Approximate values from a learned model for real and hypothetical materials (not calculations).

rhombohedral MgCN₂(011̄2) contacted by fcc Pt(100); ML-r2SCAN+rVV10 with HSE06 band edges (remark: this method failed a lab check); n-type Schottky barrier height: 3.14 eV
SrAg₂Sn₂(101) slab (space group I4/mmm, no. 139); ML-r2SCAN+rVV10; surface energy σ: 0.87 J/m2